ML estimates for real and hypothetical materials

tetragonal HgBeSe2 (I-42d, tetragonal), (111)-oriented surface; ML-r²SCAN+rVV10; E_vac − E_VBM 5.8 eV